These calculated values have been blurred a little, so none is exact

wurtzite GaN, P on N's site next to Si on Ga's site
functional: approximate HSE06
pair binding energy at total charge +1: -0.54 eV

α-Al2O3 (space group R-3c), Ga atom occupying an Al site paired with Ti in place of one Al atom
functional: approximate HSE06
depth of the 0/-1 level below the CBM: 1.62 eV

4H-SiC (space group P63mc), N_C substitutional defect directly beside one C atom in place of a host Si atom
functional: approximate HSE06
transition level for 0/-1 relative to the VBM: 2.93 eV

HfZrO4 (space group Pc), Sr_Hf substitutional defect adjacent to the C_O substitutional defect, an ordered alloy
functional: approximate HSE06
transition level for -3/-4 relative to the VBM: 4.14 eV